Estimates, from a fitted model

# ML-estimated P-wave velocity [km/s]
tetragonal barium gadolinium tantalate = 5.5
ZnAl2La2Ge2Te11 = 3.12
Yb2BaO4 = 5.00
Mn0.75Co0.25 = 5.7
Ba0.92Pd4Sb10.09Sn1.91 = 3.88
LuNi0.9Co0.1Sb = 4.46
Ce2SeO2 = 4.78
Zr1.12Pd0.735Ir0.245Sb0.9 = 4.68
LuPd0.92Mn0.08Sb = 4.08
HoCu0.9Ag0.1O2 = 5.0
Zr3SiC2 = 7.5
GaCdCuSe3 (F-43m, no. 216) = 4.05
Ga0.08In0.92GeTe3 = 2.76
SnCd2S4 = 3.93
Ti0.65Zr0.35 = 5.2
AsO4Tl = 4.00
Be2SiH2O5 = 7.9
Be4Nd8Ba5O21 (I4/m, no. 87) = 5.4